Estimates from a network trained on simulations for materials that may not exist

Calculations on the (111) Nb2EuNaO6 surface (Fm-3m, cubic) with ML-DFT (r2SCAN) yield a surface energy of 1.3 J/m².